- YSF [P$\bar{6}$m2], (21$\bar{3}$0) surface, from the bulk band edges: ML-hybrid DFT (HSE06) IP 6.01 eV
- Cr$_{8}$SiSn$_{3}$O$_{16}$ [Pbam]: ML-r²SCAN+U (remark: without LO-TO splitting) ω$_{max}$(Γ) 892 cm⁻¹
- Os2TiSi [Fm-3m], (331) surface: ML-DFT (r2SCAN) E$_{vac}$ − E$_{F}$ 4.38 eV
- Nb$_{2}$AlC on a ZnSe(001) substrate: ML-DFT (r2SCAN) γ$_{int}$ 0.09 J/m^2
- melt-quenched amorphous Al$_{0.39}$Si$_{0.26}$Zr$_{0.19}$Hf$_{0.16}$O$_{x}$: ML-DFT (r2SCAN) (remark: a learned potential made the glass) ε$_{s}$ 10.7
- NiAl(110)/ML GaSe contact: ML-r²SCAN+rVV10 unrelaxed work of separation W$_{sep}$ 0.32 J/m^2
- Zn0.375Cd0.625Se/Zn0.4375Cd0.5625Se on CdTe(001): ML-HSE06+SOC (remark: this method failed a lab check) hole barrier from Zn$_{0.375}$Cd$_{0.625}$Se into Zn$_{0.4375}$Cd$_{0.5625}$Se -0.01 eV
- melt-quenched amorphous Pb$_{0.74}$Ge$_{0.19}$Ta$_{0.07}$O$_{x}$: ML-r²SCAN+rVV10 (remark: a learned potential made the glass) mass density ρ$_{m}$ 7.65 g/cc
- InAlAs (31.25% In)/InP heterojunction, (001) orientation, at the in-plane lattice constant of AlAs$_{0.6875}$Sb$_{0.3125}$: ML-HSE06+SOC (remark: this method failed a lab check) hole barrier from In$_{0.3125}$Al$_{0.6875}$As into InP 0.09 eV
- CsPtCl3·2H2O [Pcca]: ML-hybrid DFT (HSE06) estimated E$_{gap}$ 3.61 eV
- Cs$_{3}$Cu$_{2}$I$_{5}$ [Pnma]: ML-r²SCAN+rVV10 effective hole mass 10.8 m₀
- melt-quenched amorphous SiZnO$_{x}$ (Si:Zn = 88:12): ML-DFT (r2SCAN) (remark: a learned potential made the glass) ε$_{s}$ 4.40
- amorphous Si66Co28Ti6 oxide: ML-r²SCAN+rVV10 (remark: a learned potential made the glass) Young modulus 63 GPa
- W2C [P-31m]: ML-DFT (r2SCAN) electron-phonon resistivity at 300 K 50 μΩ-cm
- K$_{2}$Mg$_{2}$(SO$_{4}$)$_{3}$ [P3m1]: ML-r²SCAN and HSE06 clamped-ion dielectric permittivity ε(∞) 2.29
- CaEr2S4 [Pnma]: ML-r²SCAN+rVV10 effective hole mass 0.85 m₀